ML-DFT-r2SCAN gives NaCrIn2F10 (space group P3_1) a predicted band gap of 3.02 eV.